formula & symmetry & functional & permittivity at 633 nm (ε1) \\
\hline
Co$_8$Pd$_3$Ru & No. 189 & ML-r2SCAN meta-GGA & -10.3 \\
MgLa6 & P4/nbm & ML-r2SCAN meta-GGA & -16.1 \\
BaPt$_2$Al$_2$ & No. 12 & ML-r2SCAN meta-GGA & -6.8 \\
Sr$_2$CuMg$_3$Sn$_4$ & No. 115 & ML-r2SCAN meta-GGA & 8.7 \\
iron monophosphide & No. 62 & ML-r2SCAN meta-GGA & 13.4 \\
Mg$_5$Sc$_3$Ga$_{11}$Au & No. 12 & ML-r2SCAN meta-GGA & -9.2 \\
Y$_2$Rh$_2$Al & No. 64 & ML-r2SCAN meta-GGA & -0.7 \\
La$_4$TaP$_2$O & No. 63 & ML-r2SCAN+rVV10 & 4.8 \\
CaLaCu$_2$Si$_2$ & No. 164 & ML-r2SCAN meta-GGA & -3.8 \\
NiPdAs2 & C2/c & ML-r2SCAN meta-GGA & -7.7 \\
Sc$_2$ZrTe & No. 63 & ML-r2SCAN meta-GGA & 1.8 \\
Ta3Al2ZnGe2 & P4mm & ML-r2SCAN meta-GGA & 11.3 \\